Estimated by a model fitted to DFT

beta-Ga2O3, complex of molybdenum on the gallium site and substitutional nitrogen on the oxygen sublattice | ML-predicted HSE06 | reaction energy gain for Mo_Ga(+3) + N_O(+1) → Mo_Ga–N_O(+4): -0.82 eV
bixbyite In2O3 (Ia-3), Ag at an In site paired with substitutional C on the O sublattice | ML-estimated HSE06 | charge-neutral pair binding energy: 5.68 eV
zinc-blende CdTe, complex of Al at a Cd site and a F atom at an interstitial site | estimated HSE06 | binding energy evaluated at the valence band's top: 0.14 eV
hexagonal La2O3, Mg at a site normally held by La adjacent to the F interstitial | ML-estimated HSE06 | energy released by the reaction Mg_La(-1) + F_i(-1) → Mg_La–F_i(-2): 0.2 eV